La$_3$Ir$_3$Ga (Cm)
functional: ML-DFT-r2SCAN
g(E$_F$): 0.594 per eV per atom

W4Pd5Ga (P4/mmm)
functional: ML-DFT-r2SCAN
g(E$_F$): 0.539 per eV per atom

Y$_2$HfLi$_9$ (P4/mmm)
functional: ML-DFT-r2SCAN
g(E$_F$): 0.589 per eV per atom

CaYCo$_5$As$_6$Ir$_5$ (Imma)
functional: ML-DFT-r2SCAN
g(E$_F$): 0.364 per eV per atom

Y2CoNi (P21/m)
functional: ML-DFT-r2SCAN
g(E$_F$): 0.590 per eV per atom

ScNi$_3$C (Pm$\bar{3}$m)
functional: ML-DFT-r2SCAN
g(E$_F$): 0.705 per eV per atom

AgGa$_2$Se$_4$ (P$\bar{4}$2m)
functional: ML-DFT-r2SCAN
g(E$_F$): 0.517 per eV per atom

Ni2Al2Si (Pmmn)
functional: ML-DFT-r2SCAN
g(E$_F$): 0.288 per eV per atom

ordered Y$_3$Al$_{7.5}$Ga$_{0.5}$Zn (I4/mmm)
functional: ML-DFT-r2SCAN
g(E$_F$): 0.335 per eV per atom

Sc$_6$Pd$_5$Pt (Cmmm)
functional: ML-DFT-r2SCAN
g(E$_F$): 0.608 per eV per atom

Ag$_2$AuRh$_4$ (C2/m)
functional: ML-DFT-r2SCAN
g(E$_F$): 0.97 per eV per atom

Sr30Zn2Ag5Sn3 (P1)
functional: ML-DFT-r2SCAN
g(E$_F$): 0.636 per eV per atom

La6Zn7Ir15N9 (P312)
functional: ML-DFT-r2SCAN
g(E$_F$): 0.412 per eV per atom

Sc$_2$Ti$_2$Ni$_3$ (R$\bar{3}$m)
functional: ML-DFT-r2SCAN
g(E$_F$): 0.659 per eV per atom

silver(I,III) oxide (C2/m)
functional: ML-DFT-r2SCAN
g(E$_F$): 0.219 per eV per atom

NbW$_3$S$_8$ (Pmm2)
functional: ML-r²SCAN+rVV10
g(E$_F$): 0.215 per eV per atom